All values below are estimates from a machine-learned model of what the named method would give, not calculations or measurements. Some random noise has been added.

Estimated HSE puts the binding energy Eb (neutral pair from neutral constituents, isolated defects minus complex) for a pair made of an arsenic substitutional on oxygen and a fluorine substitutional on oxygen in monoclinic ZrO2 at about 2.6 eV.
In the estimated HSE description of Sn on B's site next to Zn on B's site in h-BN, the complex binding energy for neutral defects (isolated defects minus complex) is about 4.1 eV.
As for the (Se_As + Ga_B) complex in zinc blende BAs, the binding energy (positive if they attract) (between neutral defects) with estimated HSE comes out at about 1.1 eV.
For the binding energy (positive if they attract) (between neutral defects) for F on O's site next to interstitial H in alpha-quartz GeO2 (P3121), the estimated HSE value is 0.7 eV.
[estimated HSE] The binding energy of the complex for neutral pair from neutral constituents (isolated defects minus complex) for a defect pair of Cl at the S position and Be at the W position (Cl_S–Be_W) in tungstenite (WS2) (P63/mmc) is about 2.3 eV.
The estimated HSE result for the binding energy E_b (isolated defects minus complex) for neutral pair from neutral constituents of Ta on Zr's site next to interstitial S in HfZrO4 (Pc, an ordered alloy) is 3.9 eV.
Estimated HSE puts the binding energy E_b (positive means attraction) for neutral defects for Br on O's site next to interstitial Al in monoclinic HfO2 (P21/c) at about -1.3 eV.
Going by estimated HSE, the complex binding energy (sum of the two neutral formation energies minus that of the neutral pair) for monolayer WSe2 with chlorine on the Se sublattice sitting right next to an adsorbed sodium atom should be 0.7 eV.
In the case of a vacancy of C next to Na on Si's site in 3C-SiC (F-43m), the association energy for neutral defects (energy cost of separating the pair) from estimated HSE is 4.5 eV.
Question: For a complex of a missing Al atom and a Cd-on-Al substitution (v_Al–Cd_Al) in B3 aluminum arsenide, what is the binding energy of the complex (neutral pair from neutral constituents, energy cost of separating the pair) in estimated HSE? Answer: 1.0 eV.
For reference, the estimated HSE association energy (energy released on pairing) for neutral pair from neutral constituents for a nearest-neighbor Cu_i–Nb_Ti pair in rutile TiO2 is 0.20 eV.
With the estimated HSE functional, the binding energy E_b (neutral pair from neutral constituents, isolated defects minus complex) for Ni on Si's site next to interstitial Cu in ZrSiO4 (I41/amd) works out to about 5.2 eV.
This section concerns a pair made of a N substitutional on O and a Se substitutional on O in beta-Ga2O3 (C2/m, no. 12), whose E_bind (isolated defects minus complex) for neutral pair from neutral constituents in estimated HSE is -0.19 eV.
If you need the binding energy (positive if they attract) (between neutral defects) for a Cu_Be-Mg_Be pair in wurtzite beryllia, estimated HSE gives about 0.3 eV.
The pair binding strength (energy by which the neutral pair lies below its separate neutral constituents) that estimated HSE assigns to a complex of phosphorus on the W sublattice and the lithium-on-W substitution at nearest-neighbour separation in monolayer WSe2 is 1.2 eV.
The predicted pairing energy (neutral defects, positive = bound) for the B-Ru pair (B_Ge–Ru_Ge) in α-quartz GeO2 (P3_121), using estimated HSE, is about 2.7 eV.
Estimated HSE | a defect pair of an Al interstitial and a W interstitial ($\mathrm{Al_{i}}$–$\mathrm{W_{i}}$) in GaP | binding energy (neutral pair from neutral constituents, isolated defects minus complex) | 1.00 eV
